## P-4m2 AlInAs2(100) [zincblende (110)] on a Pnma LaFeO3(100) substrate
ML-r²SCAN+rVV10 with HSE06 band edges results
valence band lineup (AlInAs2 measured from LaFeO3): 2.5 eV

## Cmcm YBO3(100) on a R-3m RbTmO2(0001) substrate
ML-r²SCAN+rVV10 with HSE06 band edges results
remark: 4f levels left out
valence band lineup (YBO3 measured from RbTmO2): -4.6 eV